Machine-learning estimates, not calculations

Calculations on I-42d CuAlTe2 (110) covered by R-3m PtCoO2 (0001) with ML-r2SCAN+rVV10 (remark: this method failed a lab check: work of separation) yield a W_sep of 3.2 J m-2.
With ML-r2SCAN+rVV10, we obtain for Pm-3m K3OI (100) covered by Fd-3m Si (110) a W_sep of 1.7 J m-2.
With ML-r2SCAN+rVV10, we obtain for F-43m LuNiSb (100) covered by I4/mmm NbPd3 (001) (remark: this method failed a lab check: work of separation) a W_sep of 3.2 J m-2.
With ML-r2SCAN+rVV10, we obtain for C2/c SnNb2O6 (100) covered by I4/mcm Nb5Si3 (101) (remark: this method failed a lab check: work of separation) a W_sep of 2.3 J m-2.